Neural-network predictions for known or invented materials (not first-principles results)

Calculations on tetragonal BaMgSbPdF9 [I4/mcm] with ML-DFT (r2SCAN) yield a Debye temperature of the mean phonon frequency of 480 K. Calculations on orthorhombic BiBa2NO6 [Cmc2_1] with ML-DFT (r2SCAN) yield a Debye temperature of the mean phonon frequency of 700 K. Calculations on orthorhombic Ca3GeS4 [Pmm2] with ML-r2SCAN+rVV10 yield a Debye temperature of the mean phonon frequency of 363 K. With ML-DFT (r2SCAN), we obtain for monoclinic Nb3Y3Ge2O16 [C2/c] a Debye temperature of the mean phonon frequency of 732 K. With ML-DFT (r2SCAN), we obtain for orthorhombic GaF3 [Pnma] a Debye temperature of the mean phonon frequency of 606 K. With ML-DFT (r2SCAN), we obtain for tetragonal ordered B2CSe0.5S0.5 [I-4] a Debye temperature of the mean phonon frequency of 1166 K. Calculations on orthorhombic Ga2ScS4 [Imma] with ML-DFT (r2SCAN) yield a Debye temperature of the mean phonon frequency of 392 K. Calculations on cubic K2BaNiN6O12 [Fm-3] with ML-r2SCAN+U yield a Debye temperature of the mean phonon frequency of 893 K. With ML-DFT (r2SCAN), we obtain for trigonal WHf7CeO19 [P3m1] a Debye temperature of the mean phonon frequency of 685 K. Calculations on rhombohedral Ca3ScB3O9 [R-3] with ML-DFT (r2SCAN) yield a Debye temperature of the mean phonon frequency of 949 K. Calculations on monoclinic CdCaSe2 [Cm] with ML-r2SCAN+rVV10 yield a Debye temperature of the mean phonon frequency of 256 K. Calculations on ThMg27B56 [P6/m] with ML-DFT (r2SCAN) yield a Debye temperature of the mean phonon frequency of 954 K. Calculations on triclinic In2BaGeS6 [P1] with ML-DFT (r2SCAN) yield a Debye temperature of the mean phonon frequency of 369 K. Calculations on orthorhombic MgCu2GeTe2S2 [Amm2] with ML-r2SCAN+rVV10 yield a Debye temperature of the mean phonon frequency of 330 K. With ML-DFT (r2SCAN), we obtain for AgPb [Pnma] a Debye temperature of the mean phonon frequency of 133 K. With ML-DFT (r2SCAN), we obtain for hexagonal RuSrO3 [P6_3/mmc] a Debye temperature of the mean phonon frequency of 584 K. With ML-DFT (r2SCAN), we obtain for MgBe4Se5 [P3m1] a Debye temperature of the mean phonon frequency of 560 K. Calculations on orthorhombic Cu3Ca2O5 [Cmmm] with ML-DFT (r2SCAN) yield a Debye temperature of the mean phonon frequency of 573 K. Calculations on triclinic RuSi4P4 [P1] with ML-DFT (r2SCAN) yield a Debye temperature of the mean phonon frequency of 633 K. With ML-DFT (r2SCAN), we obtain for monoclinic BiBaBO4 [P2_1/m] a Debye temperature of the mean phonon frequency of 756 K. With ML-r2SCAN+rVV10, we obtain for monoclinic ScAgCaTe3 [C2/m] a Debye temperature of the mean phonon frequency of 221 K. Calculations on orthorhombic CaSr2SbAs [Cmc2_1] with ML-r2SCAN+rVV10 yield a Debye temperature of the mean phonon frequency of 228 K. With ML-r2SCAN+rVV10, we obtain for cubic SrNa6I8 [Fm-3m] a Debye temperature of the mean phonon frequency of 174 K. With ML-DFT (r2SCAN), we obtain for orthorhombic GaY3O6 [Cmc2_1] a Debye temperature of the mean phonon frequency of 649 K. Calculations on triclinic NbLiF6 [P-1] with ML-r2SCAN+U yield a Debye temperature of the mean phonon frequency of 577 K. Calculations on rhombohedral Hf8C5 [R-3m] with ML-DFT (r2SCAN) yield a Debye temperature of the mean phonon frequency of 581 K. With ML-DFT (r2SCAN), we obtain for tetragonal GaZnI4 [P-42c] a Debye temperature of the mean phonon frequency of 180 K. Calculations on tetragonal Ba4TeSeF4 [I-42d] with ML-DFT (r2SCAN) yield a Debye temperature of the mean phonon frequency of 274 K. Calculations on monoclinic Co15NbSe26 [Cm] with ML-r2SCAN+rVV10 yield a Debye temperature of the mean phonon frequency of 359 K. Calculations on CoSF [P2/m] with ML-DFT (r2SCAN) yield a Debye temperature of the mean phonon frequency of 491 K. With ML-r2SCAN+U, we obtain for orthorhombic Fe3GaGdSr3O10 [Pmma] a Debye temperature of the mean phonon frequency of 570 K. With ML-DFT (r2SCAN), we obtain for tetragonal ZnHgPF [P4/nmm] a Debye temperature of the mean phonon frequency of 330 K.